Estimates for ideal, clean interfaces

At the surrogate r2SCAN+rVV10 level, Fm-3m Pd(100) on Pmc21 ScAlN2(100) [wurtzite (11-20)] (remark: this method failed a lab check: work of separation) shows a work of separation of 2.4 J/m². According to surrogate r2SCAN+rVV10, ZrPtGe (001) on a V (110) substrate has a work of separation of 4.54 J/m². According to surrogate r2SCAN+rVV10, Pm-3m LaCd(110) on Pm-3m NdCd(100) has a work of separation of 1.82 J/m². According to surrogate r2SCAN+rVV10, FeNi3 (110) on a Ti3Se4 (10-10) substrate has a work of separation of 2.63 J/m². According to surrogate r2SCAN+rVV10, Pm-3n Nb3Sn(110) on P63/mmc Pt2B(0001) has a work of separation of 4.63 J/m². According to surrogate r2SCAN+rVV10, YMg (110) on a NbIr (100) substrate has a work of separation of 3.98 J/m². According to surrogate r2SCAN+rVV10, Fm-3m CaO(100) on Pnma NaMgF3(010) has a work of separation of 0.68 J/m². At the surrogate r2SCAN+rVV10 level, I41md TaAs(103) on R-3m PdCoO2(01-15) shows a work of separation of 2.34 J/m². At the surrogate r2SCAN+rVV10 level, Nb (110) deposited on Li3PO4 (110) (remark: this method failed a lab check: a work of adhesion's change between two substrates) shows a work of separation of 0.72 J/m². According to surrogate r2SCAN+rVV10, TiGa3 (112) on an YScO3 (100) substrate (remark: this method failed a lab check: work of separation) has a work of separation of 1.49 J/m². At the surrogate r2SCAN+rVV10 level, IrO2 (110) on an Al (111) substrate shows a work of separation of 3.61 J/m². At the surrogate r2SCAN+rVV10 level, Mo5Si3 (110) on a Cu2SnTe3 (010) substrate shows a work of separation of 2.21 J/m².